# Values estimated by a neural network for known or invented materials

Q: What does ML-r2SCAN+U give for the (201) facet of Mg3TiO4 (Cmmm, #65) (from the bulk band edges)?
A: The E_vac − E_CBM is 0.79 eV.

Q: What does ML-HSE06 give for the (0001) facet of BiAlS3 (R-3c, #167) (from the bulk band edges)?
A: The E_vac − E_CBM is 4.53 eV.

Q: What does ML-r2SCAN give for the (10-17) facet of BaTiO3 (R-3, #148) (from the bulk band edges)?
A: The E_vac − E_CBM is 1.89 eV.

Q: What does ML-HSE06 give for the (110) facet of Mg2Si5N8 (Cc, #9) (from the bulk band edges)?
A: The E_vac − E_CBM is 1.46 eV.

Q: What does ML-HSE06 give for the (10-10) facet of LiP4O6(N3) (P6/mmm, #191) (from the bulk band edges)?
A: The E_vac − E_CBM is 1.19 eV.

Q: What does ML-HSE06 give for the (10-1) facet of Sc2GeO5 (C2/c, #15) (from the bulk band edges)?
A: The E_vac − E_CBM is 2.24 eV.

Task: estimate the ML-HSE06 result for the (100) facet of Sb2Te3 (P21/m, #11) (from the bulk band edges).
Answer: E_vac − E_CBM 4.20 eV

Q: What does ML-r2SCAN give for the (101) facet of Ca2Si (Pnma, #62) (from the bulk band edges)?
A: The E_vac − E_CBM is 2.52 eV.